ML-r2SCAN+rVV10 gives Pnnm Pd2B(010) on F-43m YPtSb(110), fit 2 (remark: this method failed a lab check) an interface separation energy of 2.27 J/m².